Machine-learning estimates, not calculations

Pm-3m CsBr(110) on Fm-3m RbH(100) by ML-predicted r2SCAN+rVV10 => W_sep 0.29 J m⁻²
Cu(001)/lithiophosphate-structured Li₃PO₄(110) stack by ML-predicted r2SCAN+rVV10 (remark: this method failed a lab check: a work of adhesion's change between two substrates) => W_sep 0.6 J m⁻²
YbIn(110) on Y₂MoO₆(110) by ML-predicted r2SCAN+rVV10 (remark: this method failed a lab check: work of separation) => W_sep 1.61 J m⁻²
Pd(111)/TiO₂(001) (brookite type) stack by ML-predicted r2SCAN+rVV10 (remark: this method failed a lab check: a work of adhesion's change between two substrates) => W_sep 1.16 J m⁻²
VTc(100) on Ni₂In₃(011̄1) by ML-predicted r2SCAN+rVV10 => W_sep 3.81 J m⁻²
TbMg(110) on RuAl(110) by ML-predicted r2SCAN+rVV10 => W_sep 3.25 J m⁻²
trigonal Si₃N₄(101̄0) on ZnF₂(100) by ML-predicted r2SCAN+rVV10 => W_sep 3.41 J m⁻²
Cr₂AlC(0001) on BaTiF₆(101̄0) by ML-predicted r2SCAN+rVV10 (remark: this method failed a lab check: work of separation) => W_sep 0.82 J m⁻²
Ti₃SiC₂(0001) on InS(101) by ML-predicted r2SCAN+rVV10 (remark: this method failed a lab check: work of separation) => W_sep 3.47 J m⁻²
Pm-3m Ni3Si(100) on R-3m LiPb(01-12) by ML-predicted r2SCAN+rVV10 => W_sep 2.54 J m⁻²
ScGe₂(021) on Gd₂BiO₂(001) by ML-predicted r2SCAN+rVV10 => W_sep 2.23 J m⁻²
P63/mmc Ti2InN(0001) on Immm V3B4(112) by ML-predicted r2SCAN+rVV10 => W_sep 4.79 J m⁻²